Estimates from a network trained on simulations.

[ML-r2SCAN] MoFeRhPt in I-4m2, (116) surface: surface energy = 2.5 J/m²
[ML-r2SCAN] Li2HgO2 in I4/mmm: electronic permittivity = 3.9
[ML-r2SCAN] Cs3Tl(SeO3)2 in P-3m1, neutral V_Cs defect, cesium chemical potential at its upper limit: formation energy = 4.1 eV
[ML-DD-RSH-CAM] CoP2 in P21/c, In_P defect (remark: further charges may be stable): transition level above valence band (0/-1) = 0.2 eV